Estimates, from a fitted model

Columns: ML-estimated thermionic work function [eV]; ML-estimated melting point T_m [K]
SrCa$_{3}$O, 2.9, 1225
Bi$_{4}$La$_{6}$S$_{15}$, 4.5, 1566
HfB$_{6}$, 5.1, 2587
ZrS$_{1.1}$Se$_{0.9}$, 5.3, 1554
BiInZnSe$_{2}$S$_{2}$, 5.1, 1083
PdNiO$_{2}$, 5.3, 1709
WCo, 4.9, 2023
MnSi2, 4.6, 1498
In2Te2Se, 5.0, 1015
PdOs$_{3}$Zr, 4.6, 2374
SnH$_{5}$CI$_{3}$F$_{2}$, 4.7, 395
TaIrO$_{4}$, 5.5, 1994
OH$_{6}$NSnF$_{3}$, 5.0, 455
RbAlBr4, 4.7, 555
La$_{0.36}$Ca$_{0.64}$B$_{6}$, 2.7, 2647
Nd3Si0.8AgGe0.2S7, 4.8, 1551
Ca$_{0.16}$La$_{0.84}$B$_{6}$, 2.6, 2923
Zn$_{3}$Hf$_{3}$NaF$_{20}$, 5.7, 1051
CsAsInS3, 4.4, 888
Co(BrO3)2, 5.7, 583
TbSmO$_{3}$, 4.2, 2457
Fe$_{6}$Mn$_{23}$, 4.5, 1393
SnGaTe, 4.6, 883
Ca$_{0.13}$Y$_{0.87}$, 3.1, 1384
Ge$_{0.93}$Sn$_{0.07}$, 4.7, 900
SN$_{2}$ (P2$_{1}$/c, no. 14), 5.1, 299
MoSi, 4.8, 2253
BaH5N2SnBr3, 4.5, 650
SrBiTeMoF$_{7}$, 5.0, 949
Cu1.78Nb0.02Se0.98, 5.0, 1247
AsIn$_{2}$, 4.2, 670
PrB5.27Si0.6, 3.3, 2695